# Surrogate-model predictions (not calculations)

Calculations on a monoclinic Li6Sn8RhBr24(010) slab [C2/c] with ML-r²SCAN yield an ionization energy of 6.00 eV.
With ML-r²SCAN with hybrid band edges, we obtain for Ge0.6Nb0.4O1.6 on top of MoS2 monolayer (remark: a learned potential made the glass; this method failed a lab check) an electron barrier of 0.95 eV.